compound	symmetry	case	method	remark	E_form at the VBM (q = 0) [eV]
rhombohedral AlBiO3	#161	Ti at the O position (TiO), under the most favorable growth conditions for the defect	ML-r2SCAN with HSE06 band edges	further charges may be stable	6.93
ZnCdSi2P4	I-4	Tb on Cd's site, in the growth that favours it most	ML-r2SCAN with HSE06 band edges	further charges may be stable	2.61
orthorhombic yttrium tungstate (Y2W3O12)	#60	Sr at the Y position (SrY), under the most favorable growth conditions for the defect	ML-r2SCAN with HSE06 band edges	further charges may be stable	2.42
trigonal SiMoS4	#164	vacancy on the S sublattice (VS), under the most favorable growth conditions for the defect	ML-r2SCAN+rVV10 with HSE06 band edges	further charges may be stable	1.80
monoclinic K6FeAs2H3Ru	#14	vacancy on the As sublattice (VAs), under the most favorable growth conditions for the defect	ML-r2SCAN+rVV10 with HSE06 band edges	further charges may be stable	1.88
monoclinic TiMg3BaN4	#8	S at the N position (SN), under the most favorable growth conditions for the defect	ML-r2SCAN with HSE06 band edges	further charges may be stable	2.71
HfSnO4	Cmmm	Hf vacancy, in the growth that favours it most	ML-r2SCAN with HSE06 band edges	further charges may be stable	8.68
tetragonal MgBaAsF	#129	O at the F position (OF), under the most favorable growth conditions for the defect	ML-r2SCAN with HSE06 band edges	further charges may be stable	2.10
monoclinic BaB2Se4	#9	K at the Ba position (KBa), under the most favorable growth conditions for the defect	ML-r2SCAN+rVV10 with HSE06 band edges	further charges may be stable	0.80
Zn2Sn2As3P	C2	P vacancy, in the growth that favours it most	ML-r2SCAN with HSE06 band edges	further charges may be stable	1.46
rhombohedral molybdenum sulfide selenide (MoSeS)	#160	Se self-interstitial (Se_i), under the most favorable growth conditions for the defect	ML-r2SCAN+rVV10 with HSE06 band edges	further charges may be stable	3.73
monoclinic InGaSiTe	#15	B at the Si position (BSi), under the most favorable growth conditions for the defect	ML-r2SCAN+rVV10 with HSE06 band edges	further charges may be stable	1.71
monoclinic ScTl2Te2As	#12	Te-on-As antisite (TeAs), under the most favorable growth conditions for the defect	ML-r2SCAN with HSE06 band edges	further charges may be stable	0.71
trigonal InRbBr3	#147	vacancy on the Br sublattice (VBr), under the most favorable growth conditions for the defect	ML-r2SCAN+rVV10 with HSE06 band edges	further charges may be stable	1.02
rhombohedral In2MgLu7Cs7Te18	#166	I at the Te position (ITe), under the most favorable growth conditions for the defect	ML-r2SCAN+rVV10 with HSE06 band edges	further charges may be stable	0.73
AgRuSe2	I-42d	Ru on Se's site, in the growth that favours it most	ML-r2SCAN with HSE06 band edges	further charges may be stable	2.68